Estimates for ideal, clean interfaces

compound & theory & work of separation [J/m²] \\
\hline
tetragonal Ga$_{2}$AsP (112) [zincblende (110)]/orthorhombic Ag$_{2}$SO$_{4}$ (011) stack & estimated r2SCAN+rVV10 & 1.29 \\